Estimates for ideal, clean interfaces

estimated r2SCAN+rVV10 predicts that R-3m NaRhO2(10-14) on Fm-3m NaI(100) has a work of separation of 0.44 J/m2.

estimated r2SCAN+rVV10 predicts that tetragonal W2B(001)/tetragonal Sr2TiO4(001) (remark: this method failed a lab check: work of separation) has a work of separation of 1.45 J/m2.